At the ML-r2SCAN+rVV10 level, monolayer SnO on Os(10-10) shows a Wad (unrelaxed) of 2.38 J/m2. At the ML-r2SCAN+rVV10 level, the VN(100)/single-layer MoTe₂ junction shows a Wad (unrelaxed) of 0.61 J/m2. At the ML-r2SCAN+rVV10 level, monolayer PtTe2 on TaC(100) shows a Wad (unrelaxed) of 0.96 J/m2. At the ML-r2SCAN+rVV10 level, monolayer WSSe (S side down) on Au(111) shows a Wad (unrelaxed) of 0.59 J/m2. At the ML-r2SCAN+rVV10 level, the Al(100)/single-layer α-In₂Se₃ (octahedral In down) junction shows a Wad (unrelaxed) of 4.03 J/m2. At the ML-r2SCAN+rVV10 level, the ZrN(100)/single-layer WSi₂N₄ junction shows a Wad (unrelaxed) of 0.61 J/m2. At the ML-r2SCAN+rVV10 level, monolayer WSe2 on TaC(100) shows a Wad (unrelaxed) of 0.60 J/m2. At the ML-r2SCAN+rVV10 level, the Mo(111)/single-layer SnS junction shows a Wad (unrelaxed) of 3.86 J/m2. At the ML-r2SCAN+rVV10 level, the MoSi₂(110)/single-layer PtS₂ junction shows a Wad (unrelaxed) of 1.28 J/m2. According to ML-r2SCAN+rVV10, monolayer phosphorene on Bi(01-12) has a Wad (unrelaxed) of 0.40 J/m2. At the ML-r2SCAN+rVV10 level, the NbS₂/single-layer h-BN junction shows a Wad (unrelaxed) of 0.29 J/m2. According to ML-r2SCAN+rVV10, the HfTe₂/single-layer MoSSe (S side down) junction has a Wad (unrelaxed) of 0.26 J/m2. At the ML-r2SCAN+rVV10 level, the Ru(101̄0)/single-layer WSi₂N₄ junction shows a Wad (unrelaxed) of 0.61 J/m2. According to ML-r2SCAN+rVV10, the Bi(011̄2)/single-layer GaSe junction has a Wad (unrelaxed) of 0.28 J/m2. At the ML-r2SCAN+rVV10 level, the Cu₃Au(111)/single-layer WSSe (Se side down) junction shows a Wad (unrelaxed) of 0.65 J/m2. According to ML-r2SCAN+rVV10, monolayer SnO on Re(10-10) has a Wad (unrelaxed) of 1.93 J/m2.